- Pt3Ni6Ga10Hf9Na2 (R-3m): ML-DFT-r2SCAN predicted band gap 0.00 eV
- YZn8Cr3O16 (P-1): ML-r2SCAN+U bulk modulus 169 GPa
- ZrSi2N4 (R-3m), neutral N-site vacancy (VN), N-rich: ML-DFT-r2SCAN energy of formation 3.74 eV
- Ta(110)/layered boron nitride-type BN(0001) interface: ML-r2SCAN+rVV10 with HSE06 band edges φBn 3.27 eV
- Zn0.4375Cd0.5625Se/In0.25Ga0.75As heterojunction, (110) orientation, at the in-plane lattice constant of InP: ML-HSE06 + SOC (remark: this method failed a lab check) valence band discontinuity ΔEv (positive if higher in Zn0.4375Cd0.5625Se) -0.94 eV
- Ba4Na4WO4 (Pbcn): ML-DFT-r2SCAN bulk modulus 23.1 GPa
- LaSi on top of amorphous HfO2: ML-DFT-r2SCAN (remark: a learned potential made the glass) unrelaxed work of separation 2.75 J/m2
- mercury rhenium oxide (HgRe2O8) (P-3m1): ML-DFT-HSE06 predicted band gap 4.76 eV
- calcium cadmium selenide (CaCdSe2) (P-4m2): ML-r2SCAN+rVV10 electron effective mass 0.243 m0
- TiLuGd2O5N (Cmc2_1), neutral O-site vacancy (VO), O-rich: ML-DFT-r2SCAN energy of formation 6.33 eV
- CuCdP6S6N(110) (Imm2): ML-r2SCAN+rVV10 ionisation energy 5.68 eV
- Tl(0001) on Li2O(110) (antifluorite structure): ML-r2SCAN+rVV10 with HSE06 band edges φBn 3.53 eV
- tetragonal PbTiO3(100)/trigonal Ge2As2Te5(0001) interface: ML-r2SCAN+rVV10 (remark: this method failed a lab check) interface separation energy 0.43 J/m2
- calcium bismuth vanadium oxide (CaBi6V4O20) (P-1), Ca-site vacancy (v_Ca), defect formation energy minimized over growth conditions: ML-r2SCAN with HSE06 band edges (remark: further charges may be stable) formation energy ΔEf with the Fermi level at the center of the bandgap 0.72 eV
- amorphous Al49Si42Ta9 oxide: ML-DFT-HSE06 (remark: a learned potential made the glass) predicted gap with tail states 5.31 eV
- Pt3Sn(111)/LiCl(001) interface: ML-r2SCAN+rVV10 with HSE06 band edges φBn 4.60 eV